These calculated values have been blurred a little, so none is exact

Crystal & Space group & System & Theory & Remark & Result \\
\hline
diamond cubic Si & Fd-3m & first-neighbour pair formed by Ge on the Si sublattice and one Si atom in an interstitial position & approximate HSE06 & - & binding energy (positive if they attract) (Ge_Si(0) + Si_i(+2) → Ge_Si–Si_i(+2)) 0.37 eV \\
wurtzite GaN & - & complex of a single Fe atom replacing Ga and Be occupying one Ga site at nearest-neighbour separation & approximate HSE06 & - & binding energy associated with Be_Ga(0) + Fe_Ga(0) → Be_Ga–Fe_Ga(0) 0.3 eV \\
monoclinic HfO2 & - & magnesium substituting for hafnium next to a vacancy on the oxygen site & approximate HSE06 & - & binding energy (Fermi level at mid-gap) 1.65 eV \\
4H-SiC & - & F_C-V_C pair & approximate HSE06 & - & binding energy in the neutral charge state 2.35 eV \\
β-Ga2O3 & C2/m & Mg at a site normally held by Ga directly beside one Cl atom in place of a host O atom & approximate HSE06 & - & binding energy of the complex formed via Cl_O(+1) + Mg_Ga(-1) → Cl_O–Mg_Ga(0) 0.75 eV \\
Ge-I & - & C at a Ge site next to C replacing a Ge atom & approximate HSE06 & - & reaction energy gain for C_Ge(0) + C_Ge(0) + e⁻ → C_Ge–C_Ge(-1) -0.65 eV \\
sapphire (Al2O3) & - & Ga_Al-O_i complex & approximate HSE06 & the host may rearrange around Ga_Al–O_i(+2) & binding energy (positive if they attract) (Ga_Al(+1) + O_i(+1) → Ga_Al–O_i(+2)) -0.24 eV \\